Task: estimate the ML-r2SCAN+rVV10 result for amorphous Ga51W6Te43 (at.%) (remark: a learned potential made the glass).
Answer: energy of formation ΔEf -0.19 eV atom⁻¹

Task: estimate the ML-r2SCAN+rVV10 result for a (10-11)-oriented Cs6Y3Zr6Si3C31 surface (P3m1, trigonal).
Answer: E_surf 0.96 J/m2

Task: estimate the ML-r²SCAN result for Sr8Mg2Cu2NiAu6 (P3m1, trigonal).
Answer: estimated energy band gap 0.00 eV

Q: What does ML-r²SCAN give for a (301)-oriented Ho2CdSn2 surface (P4/mbm, tetragonal)?
A: The E_surf is 0.98 J/m2.

Task: estimate the ML-r²SCAN result for Al3Lu on amorphous SiO2 (remark: a learned potential made the glass).
Answer: unrelaxed interfacial separation energy per unit area 1.38 J/m2

Task: estimate the ML-HSE result for Fr2WI2Br4 (I4/mmm, tetragonal).
Answer: estimated energy band gap 1.33 eV

Task: estimate the ML-r2SCAN with HSE06 band edges result for a ZrZn2 contact on diamond(111) (remark: this method failed a lab check).
Answer: barrier height ΦBn 4.02 eV

Q: What does ML-r²SCAN give for Si2PdMnGa6 (R-3m, rhombohedral)?
A: The plasma frequency is 3.71 eV.

Task: estimate the ML-r²SCAN result for Pb3Zn on amorphous HfO2 with 7 O/nm² between them (remark: a learned potential made the glass; this method failed a lab check).
Answer: gate electrode EWF 4.82 eV

Task: estimate the ML-r²SCAN result for MnSi/HfO2 (remark: a learned potential made the glass; this method failed a lab check).
Answer: gate electrode EWF 4.09 eV

Task: estimate the ML-r2SCAN+rVV10 result for bilayer ZnAl2Se4 (remark: this method failed a lab check).
Answer: ideal work of separation 0.323 J/m2

Task: estimate the ML-r2SCAN+rVV10 with HSE06 band edges result for the tetragonal TiAlN2(001) [rock salt (100)]/B3 BeTe(110) contact (remark: this method failed a lab check).
Answer: barrier height ΦBn 0.87 eV

Q: What does ML-r²SCAN give for BaTmCuS3 (Pnma)?
A: The CBM effective mass is 0.62 m_0.

Task: estimate the ML-r²SCAN result for (La,Ca)Ox-inserted amorphous SiO2/HfO2 (inserted cations: 75% La, 25% Ca) (remark: a learned potential made the glass; this method failed a lab check; the HfO2 is largely crystalline).
Answer: threshold voltage shift -0.736 V

Task: estimate the ML-r2SCAN+rVV10 with HSE06 band edges result for N on Se's site in InGeSe (R-3m) (remark: further charges may be stable).
Answer: transition level ε(0/-) measured from the VBM 0.04 eV

Q: What does ML-r2SCAN, quasi-harmonic to first order give for Ca7Hf3ScAs3N6 (Pm-3m, cubic)?
A: The direction-averaged linear expansion coefficient αL(300 K) computed with the r2SCAN functional is 10.6 ppm/K.

Task: estimate the ML-r²SCAN result for VCoAlC (P-3m1, trigonal).
Answer: plasma frequency 2.75 eV

Q: What does ML-r2SCAN+rVV10 with HSE06 band edges give for the tetragonal WSi2(101)/SiC(110) (F-43m) contact, coincidence cell 3 (remark: this method failed a lab check)?
A: The barrier height ΦBn is 0.53 eV.

Q: What does ML-r2SCAN+rVV10 give for amorphous Si0.63B0.23Y0.08Al0.06O0.815N0.667 (remark: a learned potential made the glass)?
A: The Young's modulus is 125 GPa.

Task: estimate the ML-r²SCAN result for amorphous SiO2/HfO2 with an oxide layer of 50% Sr and 50% Mg (remark: a learned potential made the glass; this method failed a lab check; the HfO2 is largely crystalline).
Answer: threshold voltage shift -0.830 V

Task: estimate the ML-HSE result for a (11-20)-oriented ScRhO3 surface (R3c, rhombohedral) (from the bulk band edges).
Answer: IP 6.63 eV

Task: estimate the ML-r²SCAN result for an amorphous SiO2/HfO2 gate stack with 3.6×10¹⁴ cations/cm² in its 50% Po–50% Y oxide dipole layer (remark: a learned potential made the glass; this method failed a lab check; the HfO2 is largely crystalline).
Answer: threshold voltage shift -0.736 V

Task: estimate the ML-GGA-PBEsol result for Pr2AsCaH2 (Amm2, orthorhombic).
Answer: shear modulus 35.1 GPa

Q: What does ML-r2SCAN+rVV10 give for Fr2ScBr5 (P4/mmm, tetragonal) (300 K)?
A: The lattice thermal conductivity κ_pure of isotopically pure material is 0.43 W/(m·K).